{"compound": "Sr₃O₂(SO₄)", "space_group": "Cmc2₁, orthorhombic", "system": "Hᵢ center", "method": "an ML model of the study of a defect (r2SCAN, against HSE06's band edges)", "remark": "further charges may be stable", "defect formation energy E_f (E_F at midgap, most favorable chemical potentials) [eV]": 0.6}
{"compound": "SrSi2B2O8", "space_group": "Pnma", "system": "N on O's site, in the growth that favours it most", "method": "ML-r2SCAN with HSE06 band edges", "remark": "further charges may be stable", "E_form (E_F at midgap) [eV]": 1.8}
{"compound": "MgZrN₂", "space_group": "I4₁/amd, tetragonal", "system": "Al_Mg center, in the growth that favours it most", "method": "ML-r2SCAN with HSE06 band edges", "remark": "further charges may be stable", "E_form (E_F at midgap) [eV]": 0.1}
{"compound": "K₂CuAs", "space_group": "Cmcm, orthorhombic", "system": "Mg_K center, in the growth that favours it most", "method": "ML-r2SCAN+rVV10 with HSE06 band edges", "remark": "further charges may be stable", "E_form (E_F at midgap) [eV]": 1.3}
{"compound": "LaGdO3", "space_group": "Pnma", "system": "F on O's site, in the growth that favours it most", "method": "ML-r2SCAN with HSE06 band edges", "remark": "further charges may be stable", "E_form (E_F at midgap) [eV]": -0.7}
{"compound": "Ca3Al2N4", "space_group": "C2/c", "system": "Si on Al's site, in the growth that favours it most", "method": "ML-r2SCAN with HSE06 band edges", "remark": "further charges may be stable", "E_form (E_F at midgap) [eV]": 0.2}
{"compound": "Sc₂Te₂Se", "space_group": "C2/c, No. 15", "system": "Tm dopant on a Se site, defect formation energy minimized over growth conditions", "method": "ML-r2SCAN with HSE06 band edges", "remark": "further charges may be stable", "E_form (E_F at midgap) [eV]": 2.2}
{"compound": "Y₂O₂IBr", "space_group": "P4mm, tetragonal", "system": "V_O center, in the growth that favours it most", "method": "ML-r2SCAN with HSE06 band edges", "remark": "further charges may be stable", "E_form (E_F at midgap) [eV]": -0.4}